ML-r2SCAN+U gives the (110) face of Ti2WO6 in P4_2/mnm, No. 136 a valence band maximum below the vacuum level of 5.2 eV.

ML-r2SCAN, quasi-harmonic to first order gives cadmium germanium phosphide in I-42d, No. 122 an average linear CTE at room temperature (r2SCAN) of 6 10⁻⁶/K.

ML-r2SCAN+rVV10 predicts that amorphous N59Al41 oxide (remark: a learned potential made the glass) has a mass density of 3.2 g cm⁻³.

ML-r2SCAN with hybrid band edges gives amorphous ErLaO3 on GaN (remark: a learned potential made the glass; this method failed a lab check; 4f levels left out) a conduction band offset (CBO, barrier for electrons) of 1.6 eV.